Machine-learning estimates, not calculations

monoclinic Ta2O5 (110) with a cubic MgSe (100) overlayer
functional: ML-r2SCAN+rVV10
ideal work of separation: 0.8 J/m2

hexagonal LaZn5 (10-10) with a tetragonal Fe2B (101) overlayer
functional: ML-r2SCAN+rVV10
ideal work of separation: 3.05 J/m2

monoclinic Lu2WO6 (001) with a cubic SrMg (110) overlayer
functional: ML-r2SCAN+rVV10
remark: this method failed a lab check: work of separation
ideal work of separation: 1.67 J/m2

fcc Ni (111) with an orthorhombic NiSi (001) overlayer
functional: ML-r2SCAN+rVV10
ideal work of separation: 4.03 J/m2

rhombohedral Sb (01-15) with a cubic TiRu (110) overlayer
functional: ML-r2SCAN+rVV10
ideal work of separation: 2.39 J/m2

C15 YNi2 (110) with a hexagonal NbN (10-10) overlayer
functional: ML-r2SCAN+rVV10
ideal work of separation: 3.3 J/m2

Ti (0001)/NaTaO3 (001) (orthorhombic perovskite type)
functional: ML-r2SCAN+rVV10
remark: this method failed a lab check: a work of adhesion's change between two substrates
ideal work of separation: 2.64 J/m2

orthorhombic Ag3PS4 (100) with a hexagonal CaAgAs (10-10) overlayer
functional: ML-r2SCAN+rVV10
ideal work of separation: 1.41 J/m2

rhombohedral MnTiO3 (0001) with a cubic YZn (111) overlayer
functional: ML-r2SCAN+rVV10
remark: this method failed a lab check: work of separation
ideal work of separation: 2.88 J/m2

Pm-3m TbMg(110) on Pm-3m KMgH3(100)
functional: ML-r2SCAN+rVV10
remark: this method failed a lab check: work of separation
ideal work of separation: 0.74 J/m2

cubic SnTe (100) with a tetragonal Ba2HfS4 (001) overlayer
functional: ML-r2SCAN+rVV10
ideal work of separation: 0.5 J/m2

Pca21 ZrO2(210) on Pbca HfO2(011)
functional: ML-r2SCAN+rVV10
ideal work of separation: 3.54 J/m2

M'-GdTaO4 (010) with a monoclinic TaSe3 (10-1) overlayer
functional: ML-r2SCAN+rVV10
remark: this method failed a lab check: work of separation
ideal work of separation: 0.29 J/m2

orthorhombic Ca3SiO (100) with a C15 ZrW2 (110) overlayer
functional: ML-r2SCAN+rVV10
remark: this method failed a lab check: work of separation
ideal work of separation: 1.84 J/m2

hexagonal NaO (0001) with a hexagonal TaB2 (0001) overlayer
functional: ML-r2SCAN+rVV10
remark: this method failed a lab check: work of separation
ideal work of separation: 2.84 J/m2

Pnma Sr3SiO(100) on Pca21 HfO2(110)
functional: ML-r2SCAN+rVV10
ideal work of separation: 1.69 J/m2

cubic LaNi2 (100) with a cubic BaNbO3 (100) overlayer
functional: ML-r2SCAN+rVV10
ideal work of separation: 2.01 J/m2

P-6m2 GaSe(0001) on R-3m YOF(01-12)
functional: ML-r2SCAN+rVV10
ideal work of separation: 0.43 J/m2

Im-3m Mo(110) on P63/mmc Hf3Al3C5(0001)
functional: ML-r2SCAN+rVV10
ideal work of separation: 3.59 J/m2

Pnma GdGaO3(100) on R3m GeTe(11-20)
functional: ML-r2SCAN+rVV10
ideal work of separation: 0.52 J/m2

trigonal Ti6O (10-10) with a tetragonal MoO2 (001) overlayer
functional: ML-r2SCAN+rVV10
ideal work of separation: 4.93 J/m2

tetragonal PrOI (001) with a cubic TiN (100) overlayer
functional: ML-r2SCAN+rVV10
remark: this method failed a lab check: work of separation
ideal work of separation: 0.38 J/m2

Pm-3m SrMg(100) on P4/mmm NbRu(110)
functional: ML-r2SCAN+rVV10
ideal work of separation: 2.66 J/m2

R-3m Ca2Pt3O8(0001) on Immm Na2PtO2(011)
functional: ML-r2SCAN+rVV10
ideal work of separation: 1.47 J/m2

cubic BaZrO3 (110) with a cubic YIr2 (110) overlayer
functional: ML-r2SCAN+rVV10
remark: this method failed a lab check: work of separation
ideal work of separation: 1.76 J/m2

Fm-3m KI(110) on F-43m BN(110)
functional: ML-r2SCAN+rVV10
ideal work of separation: 0.28 J/m2

bcc Cr (100) with a D03 Fe3Si (100) overlayer
functional: ML-r2SCAN+rVV10
ideal work of separation: 4.42 J/m2

Fm-3m LaSb(100) on F-43m YNiBi(110)
functional: ML-r2SCAN+rVV10
remark: this method failed a lab check: work of separation
ideal work of separation: 1.23 J/m2

rhombohedral NaInS2 (10-14) with a fcc Al (110) overlayer
functional: ML-r2SCAN+rVV10
remark: this method failed a lab check: work of separation
ideal work of separation: 0.82 J/m2

tetragonal Bi2O2Te (101) with an orthorhombic K2PtS2 (011) overlayer
functional: ML-r2SCAN+rVV10
ideal work of separation: 0.47 J/m2

orthorhombic Ru2Si (100) with a hexagonal VB2 (10-11) overlayer
functional: ML-r2SCAN+rVV10
ideal work of separation: 4.22 J/m2

hexagonal WC (10-11) with an orthorhombic ZrTe5 (010) overlayer
functional: ML-r2SCAN+rVV10
ideal work of separation: 1.65 J/m2